Machine-learning estimates, not calculations

{"compound": "NiSi(011)/Cu(100) junction", "method": "ML-r²SCAN+rVV10", "work of separation [J/m²]": 3.11}
{"compound": "Fe2B(001)/TaIr3(100) junction", "method": "ML-r²SCAN+rVV10", "work of separation [J/m²]": 5.57}
{"compound": "Sr3As4(110)/CdSnAs2(100) junction", "method": "ML-r²SCAN+rVV10", "work of separation [J/m²]": 0.94}
{"compound": "Na2HgO2(110)/GaAs(110) junction", "method": "ML-r²SCAN+rVV10", "work of separation [J/m²]": 0.47}